Within an ML model of the study of a defect (r2SCAN, against HSE06's band edges, with one trapped carrier's self-interaction removed), interstitial H in Sr2HfTiO6 [Fm-3m] (remark: further charges may be stable) is found to have a defect's formation energy in mid-gap, under the growth that favours it of 0.63 eV.
BaPd2Zr [Pmmn] was studied in ML-r2SCAN, where its plasma frequency equals 3.26 eV.
Within ML-r2SCAN+rVV10, Zr$_{3}$WN$_{6}$ [I2$_{1}$3, cubic] is found to have an estimated band gap of 1.55 eV.
Ge$_{4}$ZnS$_{5}$ [R3m, rhombohedral] was studied in ML-r2SCAN, averaged at 300 K, over all directions, where its mean hole mass equals 0.66 mₑ.
Within ML-r2SCAN, amorphous SiO2/HfO2 with an oxide layer of 75% B and 25% Y (remark: a learned potential made the glass; this method failed a lab check; the HfO2 is largely crystalline) is found to have a threshold shift of -0.229 V.
Within ML-r2SCAN, the (121) face of ScGa$_{3}$Al$_{2}$ [Pmm2, orthorhombic] is found to have a surface energy of 0.86 J/m².
Within ML-r2SCAN+rVV10, LaSeCl [P$\bar{1}$, triclinic] is found to have a mean lattice thermal conductivity with one isotope of each element at 300 K by the Boltzmann equation in r2SCAN of 1.88 W/(m K).
Ni$_{i}$ migration in Ni$_{2}$HfSe [Fm$\bar{3}$m, cubic] (path: the easiest) was studied in ML-r2SCAN on a learned potential's paths, where its migration barrier equals 0.74 eV.
Within ML-r2SCAN, IrSn/beryllium telluride (001) is found to have an interface energy of 0.86 J/m².
Within ML-HSE06 + spin-orbit coupling, Cd0.125Zn0.875O/In0.125Ga0.875N on Cd0.25Zn0.75O(0001) (remark: this method failed a lab check) is found to have a hole barrier from the first layer into the second of -0.03 eV.
Within ML-r2SCAN+U, a V$_{O}^{×}$ center in byströmite (MgSb$_{2}$O$_{6}$) (O-rich limit) is found to have a formation energy of 3.99 eV.
The (10$\bar{1}$7) face of YMoFe [R$\bar{3}$m, rhombohedral] was studied in ML-PBEsol, where its work function equals 3.35 eV.
Within ML-HSE06, an As$_{Se}$ center in Se [P3$_{1}$21, trigonal] (remark: further charges may be stable) is found to have a transition level above valence band (0/-1) of 0.57 eV.
the Cd impurity in Ti at T = 750 K was studied in ML-r2SCAN, where its free energy of segregation to grain boundaries equals -0.26 eV.
Zn$_{21}$Cd$_{3}$Te$_{8}$S$_{16}$ [Fdd2, orthorhombic] was studied in ML-r2SCAN+rVV10, where its mean lattice thermal conductivity with one isotope of each element at 300 K by the Boltzmann equation in r2SCAN equals 5.7 W/(m K).
Within ML-r2SCAN+rVV10 with HSE06 band edges, I-42m Zr3GeO8(001) on I-42d AgGaS2(101), fit 2 is found to have a valence offset (film less substrate) of -2.79 eV.
Within ML-r2SCAN+rVV10, the titanium nitride (001)/tantalum monoboride (111) interface (remark: this method failed a lab check) is found to have a work of separation of 2.35 J/m².
The N_S + S_N antisite pair in Ca$_{4}$P$_{6}$N$_{12}$S [I$\bar{4}$3m, cubic] (charge: 0) was studied in ML-r2SCAN, where its energy to exchange two nearby atoms equals 4.39 eV.
an aluminum antimonide/Al$_{0.5625}$Ga$_{0.4375}$As$_{0.125}$Sb$_{0.875}$ heterostructure, coherently strained to (001)-oriented ZnTe was studied in ML-HSE06 + spin-orbit coupling (remark: this method failed a lab check), where its electron barrier from the first layer into the second equals 0.01 eV.
Within ML-DD-RSH-CAM, Nb on Ti's site in SrTiSiO5 [C2/c] (remark: further charges may be stable) is found to have a transition level above valence band (+1/0) of 4.56 eV.
PtBi2 on 6H-SiC(0001) was studied in ML-r2SCAN, where its interface energy equals 1.31 J/m².
Fe(110) on YF3(010) (β-YF3 structure) was studied in ML-r2SCAN+rVV10 with HSE06 band edges, where its electron barrier equals 3.59 eV.
The (112) face of RbAg$_{4}$Zn$_{8}$ [I4/mmm, tetragonal] was studied in ML-r2SCAN, where its adsorption energy of CO by r2SCAN equals -0.59 eV.
a Sr$_{0.5}$Pb$_{0.5}$Ti$_{0.75}$Ge$_{0.25}$O$_{3}$/silver tantalate heterostructure, coherently strained to (001)-oriented LSAT was studied in an ML model of a dielectric-dependent hybrid + spin-orbit coupling (remark: this method failed a lab check), where its electron barrier from the first layer into the second equals 0.08 eV.
Within an ML model of the study of a defect (r2SCAN, against HSE06's band edges), interstitial H in Ag2CuPS4 [I-4] (remark: further charges may be stable) is found to have a defect's formation energy in mid-gap, under the growth that favours it of 1.76 eV.
Within ML-r2SCAN+rVV10, the (010) face of K$_{2}$CdTiS$_{4}$ [Pc, monoclinic] is found to have an ionization energy of 5.32 eV.
Within ML-r2SCAN+rVV10, non-crystalline AlSiPbO$_{x}$ (Al:Si:Pb = 78:16:6) (remark: a learned potential made the glass) is found to have a Young's modulus of 125 GPa.
Within ML-r2SCAN with HSE06 band edges, F on O's site in Be2SiO4 [Fd-3m] (remark: further charges may be stable) is found to have a transition level above valence band (+1/0) of 6.09 eV.
Within ML-r2SCAN, CsRbSb₂S₄ [C2] is found to have an electron effective mass of 0.79 electron masses.
titanium carbide (100)/1L α-In$_{2}$Se$_{3}$ (tetrahedral indium down) was studied in ML-r2SCAN+rVV10 with HSE06 band edges (remark: this method failed a lab check), where its electron barrier equals 0.55 eV.
Within ML-r2SCAN, CsPrF₄ [Pnma] (at 300 kelvin) is found to have an isotopically pure lattice thermal conductivity of 1.95 W/(m K).
Within ML-HSE06, AgIn5S8 [Cm] is found to have an estimated band gap of 1.04 eV.